Machine-learning estimates, not calculations

## low quartz (SiO2), niobium at the silicon position adjacent to sodium in an interstitial position (Nb_Si–Na_i)
surrogate HSE06 results
remark: shallow levels aren't counted
transition level (0/2-) above Ev: 7.38 eV

## CdTe, cadmium monovacancy adjacent to cobalt in an interstitial position (V_Cd–Co_i)
surrogate HSE06 results
remark: shallow levels aren't counted
acceptor level (0/-) above Ev: 0.72 eV

## ceria (CeO2), magnesium at the cerium position adjacent to zinc at the cerium position (Mg_Ce–Zn_Ce)
ML-predicted HSE06 results
complex binding energy (isolated defects minus complex) for Mg_Ce (q = -2) + Zn_Ce (q = -2) → (Mg_Ce–Zn_Ce) (q = -4): -0.08 eV

## 2H-WS2 (P6_3/mmc), potassium at the tungsten position adjacent to carbon in an interstitial position (K_W–C_i)
surrogate HSE06 results
complex binding energy (isolated defects minus complex) for K_W (q = -1) + C_i (q = +2) → (K_W–C_i) (q = +1): 2.39 eV

## polar orthorhombic HfO2 (Pca2_1), Lu_i diffusion, +3 charge state
ML-estimated r2SCAN results
migration barrier: 2.52 eV

## zinc-blende AlAs (F-43m), Mn on Al's site next to Si on Al's site
ML-HSE06 results
complex binding energy (isolated defects minus complex) for Mn_Al (q = -1) + Si_Al (q = +1) → (Mn_Al–Si_Al) (q = 0): 0.42 eV

## zircon-type HfSiO4 (I4_1/amd), interstitial vanadium diffusion, +3 charge state
ML-estimated r2SCAN results
migration barrier: 0.72 eV

## baddeleyite (ZrO2), chlorine at the oxygen position adjacent to nitrogen in an interstitial position (Cl_O–N_i)
surrogate HSE06 results
complex binding energy (isolated defects minus complex) for Cl_O (q = +1) + N_i (q = +2) → (Cl_O–N_i) (q = +3): -0.17 eV